# Neural-network predictions (not calculations)

La6ZnSn2 (space group Fm-3m); ML-r²SCAN; incompressibility 41.5 GPa
CuHgMgBiTe4 (space group P-43n); ML-HSE06; predicted Eg 0.99 eV
a-SiO₂-B₂O₃-Y₂O₃ (17.2 mol% B₂O₃ and 10.2 mol% Y₂O₃, balance SiO₂); ML-r2SCAN+rVV10 (remark: a learned potential made the glass); energy of formation ΔEf -2.99 eV per atom
interface of BaₓCa₁₋ₓTiO₃ (x = 0.5) with LaGaO₃ on SrTiO₃(001); an ML model of a dielectric-dependent hybrid + spin-orbit coupling (remark: this method failed a lab check); CBM of the second layer relative to the first layer 2.07 eV
monoclinic Ca₃NbMoWO₁₀ (space group P2₁/c, No. 14); ML-r2SCAN+U+rVV10; predicted Eg 1.27 eV
a-Si₀.₈₄Mg₀.₀₉Sc₀.₀₇O₁.₈₇₅; ML-r²SCAN (remark: a learned potential made the glass); per-atom formation energy -2.95 eV per atom
monoclinic PbHBrF₂ (space group P2₁/m, No. 11), migration of the H interstitial, ion charge: 2, path: the easiest; ML-r2SCAN on a learned potential's paths; migration barrier 0.21 eV
amorphous Si46Mg36Y18 oxide; ML-r²SCAN (remark: a learned potential made the glass); per-atom formation energy -3.11 eV per atom
cubic PbTiO₃ (100) with a cubic LuPd (111) overlayer; ML-r2SCAN+rVV10 with HSE06 band edges (remark: this method failed a lab check); Schottky barrier height for electrons 0.13 eV
KIn(PO4)(OH) (space group P43212); ML-r²SCAN; formation energy per atom -2.09 eV per atom
film of orthorhombic KAs (001) on orthorhombic LaRhO₃ (001); ML-r2SCAN+rVV10 (remark: this method failed a lab check); ideal work of separation (W_sep) 0.97 J/m²
amorphous Si49Ba33P18 oxide; ML-r2SCAN with HSE06's shift (remark: a learned potential made the glass; this method failed a lab check); predicted band gap energy by the Tauc method 6.56 eV
trigonal Sm₂O₂Se (011̄1) with a cubic HfW₂ (100) overlayer; ML-r2SCAN+rVV10 with HSE06 band edges (remark: this method failed a lab check; 4f levels left out); Schottky barrier height for electrons 0.72 eV
tetragonal RhPd₂Pt₃ (space group P4/mmm, No. 123); ML-r²SCAN; ωp 6.62 eV
monoclinic SrHPO₃·H₂O (space group P2₁/c, No. 14), Nb_Sr center; ML-r2SCAN with HSE06 band edges (remark: further charges may be stable); charge-state transition level (0/−) referenced to the VBM 6.05 eV
Pb7As4Te11Si2 (space group C2/m); ML-r2SCAN+rVV10; mean κ_lat at room temperature with no phonon–isotope scattering (r2SCAN phonon BTE) 0.45 W/m·K
C14H15BrINO2 (space group P-1); ML-DD-RSH-CAM with spin-orbit coupling; predicted Eg 5.44 eV
O dissolved in Ag at 900 K; ML-r²SCAN; grain boundary segregation free energy -0.32 eV
hexagonal HfRuP (space group P6̄2m, No. 189); ML-r²SCAN (remark: without LO-TO splitting); maximum zone-center phonon frequency (no LO-TO splitting) 367 1/cm
trigonal Ni₂MgAl₂ (space group P3̄m1, No. 164); ML-r2SCAN, quasi-harmonic to first order; r2SCAN-calculated average linear thermal expansivity at room temperature 11.7 ppm/°C
amorphous Al0.6Hf0.4O1.7 on monolayer WS2; ML-r2SCAN with hybrid band edges (remark: a learned potential made the glass; this method failed a lab check); conduction band offset (CBO, the insulator relative to the semiconductor) 1.96 eV
ZrNCl monolayer supported on Nb (100); ML-r2SCAN+rVV10 with HSE06 band edges (remark: this method failed a lab check); Schottky barrier height for electrons -0.20 eV
monoclinic ZnTiIr₂O₆ (space group C2/c, No. 15); ML-r2SCAN+U; predicted Eg 1.28 eV
film of orthorhombic CrB (010) on trigonal Sm₂O₂Se (011̄1); ML-r2SCAN+rVV10 (remark: this method failed a lab check); ideal work of separation (W_sep) 1.76 J/m²